Properties predicted by machine learning for materials that may not exist (not calculations):

We ran ML-HSE06 + spin-orbit coupling on the Ge0.4375Si0.5625/Sn0.09375Ge0.90625 heterojunction, (110) orientation, at the in-plane lattice constant of Ge0.9Sn0.1 (remark: this method failed a lab check) and found that its VBO (Si0.5625Ge0.4375 − Ge0.90625Sn0.09375) is -0.37 eV.

We ran ML-HSE06 + spin-orbit coupling on the Ga0.3125In0.6875P/Ga0.0625In0.9375P heterojunction, (001) orientation, at the in-plane lattice constant of In0.0625Ga0.9375As (remark: this method failed a lab check) and found that its VBO (In0.6875Ga0.3125P − In0.9375Ga0.0625P) is -0.08 eV.